Formula  Space group  System  Functional  Remark  Result
BaTiO3/Pb0.5Ba0.5TiO3 heterostructure, coherently strained to (001)-oriented KNbO3  -  -  an ML model of a dielectric-dependent hybrid + SOC  this method failed a lab check  Ec(Ba0.5Pb0.5TiO3) - Ec(BaTiO3) -0.01 eV
Mg3Ga3SbSi2O14  P321  (10-10) surface, from the bulk band edges  ML-HSE06 hybrid DFT  -  IP 9.41 eV
In0.75Al0.25As/In0.5625Al0.25Ga0.1875As on InP(001)  -  -  ML-HSE06 + SOC  this method failed a lab check  Ev(In0.75Al0.25As) - Ev(In0.5625Al0.25Ga0.1875As) 0.06 eV
PdCoO2 on ZnS(001)  -  -  ML-r2SCAN meta-GGA  -  γ_int -0.93 J/m²
Si4H6O2Br4  Cmcm  -  ML-HSE06 hybrid DFT  -  estimated bandgap 4.94 eV
PtSn on GaP(110)  -  -  ML-r²SCAN with HSE06 band edges  this method failed a lab check  Schottky barrier to the conduction band 1.40 eV
Nb4O3N  Pm-3n  -  ML-r2SCAN meta-GGA  -  compression modulus 278 GPa
La-Zn compound LaZn13  Fm-3c  (210) surface  ML-r2SCAN meta-GGA  -  WF 4.02 eV
SbO(PO4)  Pnma  (011) surface  ML-r2SCAN meta-GGA  -  IP 8.14 eV
Ni4Ge3Si  P21/m  Ge and Si on each other's sites, charge: 0  ML-r2SCAN meta-GGA  -  energy required to interchange two atoms on nearby lattice sites 0.02 eV
crystalline CuTa on Al2O3, interfacial oxygen 2 nm⁻²  -  -  ML-r2SCAN meta-GGA  a learned potential made the glass  work per unit area to separate the interface without relaxation 2.83 J/m²
Cu  -  single molybdenum impurity atom  ML-r2SCAN meta-GGA  -  impurity solution energy relative to its pure element 2.04 eV